Q: What does an ML model of a dielectric-dependent hybrid + spin-orbit coupling give for SrZr0.5Hf0.5O3/BaZr0.5Ti0.5O3 on SrZr0.5Sn0.5O3(001) (remark: this method failed a lab check)?
A: The conduction band offset Ec(second layer) − Ec(first layer) is -1.64 eV.

Q: What does ML-r²SCAN give for ZnFe2Pt in P4/mmm?
A: The estimated Eg is 0.00 eV.

Q: What does ML-r2SCAN+rVV10 give for monolayer phosphorene on NbSe2?
A: The unrelaxed work of adhesion is 0.31 J/m2.

Q: What does ML-HSE06 + spin-orbit coupling give for an In0.6875Ga0.3125As0.375P0.625/In0.6875Al0.3125As0.625P0.375 heterostructure, strained to InP (110) (remark: this method failed a lab check)?
A: The valence band offset Ev(first layer) − Ev(second layer) is 0.07 eV.

Q: What does ML-r2SCANh give for Ca3Ga2S6 in P2_1 (remark: without LO-TO splitting)?
A: The maximum zone-center phonon frequency (no LO-TO splitting) is 407 cm-1.

Q: What does ML-r²SCAN give for La3Mn2CrB2N4 in P4/mmm?
A: The intrinsic resistivity at 300 K is 59 micro-ohm cm.

Task: estimate the ML-r2SCAN+rVV10 result for P2H9GeNO in Pnma.
Answer: average electron effective mass 0.89 m0

Task: estimate the ML-HSE06 + spin-orbit coupling result for an InGaAs (37.5% In)/InAsP (75% P) heterostructure, strained to InP (001) (remark: this method failed a lab check).
Answer: valence band offset Ev(first layer) − Ev(second layer) 0.32 eV

Task: estimate the ML-r2SCAN+U result for Mg7NiW16O32 in C2.
Answer: formation energy per atom -2.02 eV per atom

Q: What does ML-r²SCAN give for amorphous Y50Al35As15 oxide (remark: a learned potential made the glass)?
A: The estimated band gap Eg including band-tail states is 3.98 eV.

Task: estimate the ML-r²SCAN result for 93SiO2·7TeO2 glass (remark: a learned potential made the glass).
Answer: zero-frequency dielectric constant 4.13

Q: What does ML-r2SCAN+U give for the (001) face of ZnGeO3 in Pmma?
A: The surface energy γ is 0.30 J/m2.

Q: What does ML-r²SCAN give for Zr3Sn/a-HfO2 (remark: a learned potential made the glass; this method failed a lab check)?
A: The effective workfunction Φ_eff is 3.52 eV.

Q: What does ML-r2SCAN with HSE06's shift give for amorphous Sn45In24Al17Mn14 oxide (remark: a learned potential made the glass; this method failed a lab check)?
A: The estimated band gap energy by the Tauc method is 2.88 eV.

Task: estimate the ML-r²SCAN result for MgTaPt2 in Pmm2.
Answer: plasma energy ħω_p 5.42 eV

Q: What does ML-r2SCAN+rVV10 give for MgHg2Bi4Sb2Te12 in R-3c?
A: The shear modulus of elasticity is 16.9 GPa.

Task: estimate the ML-r²SCAN result for YCaRh4Al4 in Pmma.
Answer: bulk modulus B0 108 GPa

Task: estimate the ML-r²SCAN result for (Al,Rb)Ox-inserted amorphous SiO2/HfO2 (inserted cations: 75% Al, 25% Rb) (remark: a learned potential made the glass; this method failed a lab check; the HfO2 is largely crystalline).
Answer: shift in threshold voltage -0.569 V

Task: estimate the ML model of the study of adsorption in HSE06 (starting from r2SCAN's structures) result for the (110) face of beta-FeSi2.
Answer: Ead of H using HSE06 -0.75 eV

Q: What does ML-r²SCAN give for a neutral F-site vacancy (V_F) in KScF4 in C2/c (F-rich limit)?
A: The energy of formation is 6.52 eV.

Q: What does ML-r2SCAN+rVV10 give for the (001) face of Tl2HfO3 in Pnma (from the bulk band edges)?
A: The E_vac − E_VBM is 4.97 eV.

Task: estimate the ML-r²SCAN result for LaSn2B2 in I4/mmm.
Answer: plasma energy ħω_p 5.14 eV

Q: What does ML-r²SCAN give for crystalline MoTiC2 on amorphous ZrO2 (remark: a learned potential made the glass; this method failed a lab check)?
A: The effective workfunction Φ_eff is 4.19 eV.

Task: estimate the ML-r²SCAN result for GaAg6Au in P4/mmm.
Answer: shear modulus of elasticity 25.7 GPa

Q: What does ML-r²SCAN give for K7Br8 in Cm?
A: The electronic dielectric constant is 2.51.

Task: estimate the ML-r2SCAN+rVV10 result for the tetragonal MnIr(101)/cubic MgTe2(100) interface (remark: this method failed a lab check).
Answer: separation work 1.87 J/m2

Q: What does ML-r²SCAN give for LaYRhGa in Amm2?
A: The plasma energy ħω_p is 3.19 eV.

Task: estimate the ML model of a learned potential result for 58.2SiO2·23.4Sc2O3·18.4La2O3 glass.
Answer: mass density ρm 4.04 g/cm3

Task: estimate the ML-r²SCAN result for 54.3MgO·20.7SnO2·8.7In2O3·16.3HfO2 glass (remark: a learned potential made the glass).
Answer: zero-frequency dielectric constant 14.1

Task: estimate the ML-r2SCAN+rVV10 result for Na6H8Cl2N2O2Mg in Pc.
Answer: shear modulus of elasticity 13.6 GPa

Task: estimate the ML-r²SCAN result for Zr2Rh4Zn3 in C2/m.
Answer: plasma energy ħω_p 3.59 eV

Task: estimate the ML-r²SCAN result for Ta and Bi on each other's sites in Gd3BiTa12O36 in Cm (charge: 0).
Answer: E_f (close antisite pair) 2.22 eV